Surrogate-model predictions

formula, theory, ideal work of separation [J m⁻²]
tetragonal ZnGa2Te4(100) deposited on cubic CaSe(100), surrogate r²SCAN+rVV10, 0.29